Output of a DFT surrogate for known or invented materials (not first-principles results).

We ran ML-HSE06 on an O2 Rb2 S1 Sn1(041) slab (space group Cmcm) (from the bulk band edges) and found that its ionization potential (IP) is 4.65 eV. When Rb1 Sb1 Sn1 (space group R3m) is calculated with ML-r2SCAN+rVV10, the estimated bandgap is 0.60 eV. When F at the Te position (F$_\text{Te}$) in Ag1 Al1 Mg2 Te4 (space group I$\bar{4}$2m) (growth conditions most conducive to defect formation) is calculated with ML-r2SCAN+rVV10 with HSE06 band edges (remark: further charges may be stable), the energy of defect formation with the Fermi level at the gap centre is 2.35 eV. We ran ML-HSE06 on Lu7GaGe8Se21O3 (space group I4/mmm) and found that its estimated bandgap is 0.49 eV. When Sn$_5$H$_{10}$C$_{10}$I$_2$N$_2$O$_2$ (space group P31c) is calculated with ML-r2SCAN+rVV10, the estimated bandgap is 1.50 eV. We ran ML-r²SCAN on the (10$\bar{1}$3) surface of MgB$_2$ (magnesium diboride) (space group P6/mmm) and found that its work function φ is 3.66 eV. When the In$_{0.75}$Ga$_{0.25}$As/InAs$_{0.125}$P$_{0.875}$ interface on InP(001) is calculated with ML-HSE06 + SOC (remark: this method failed a lab check), the hole barrier from In$_{0.75}$Ga$_{0.25}$As into InAs$_{0.125}$P$_{0.875}$ is 0.43 eV. When a Ca1 Ir2 Nb1(111) slab (space group P4/mmm) is calculated with ML-r²SCAN, the work function φ is 3.53 eV. When Mn-doped Rh at 550 K is calculated with ML-r²SCAN, the grain boundary segregation free energy is -0.13 eV. When the dilute limit of Cu doping in Sn (elemental tin) (space group I4$_1$/amd) is calculated with ML-r²SCAN, the E$_{sol}$ relative to the pure solute element is 0.75 eV. When the (10$\bar{1}$0) surface of NiAl (nickel monoaluminide) (space group P6/mmm) is calculated with ML-r²SCAN, the surface energy σ is 1.97 J/m^2. We ran ML-r²SCAN on AgAlO$_2$ (silver aluminium oxide) (space group P6/mmm) (remark: without LO-TO splitting) and found that its highest Γ-point phonon frequency is 770 cm-1.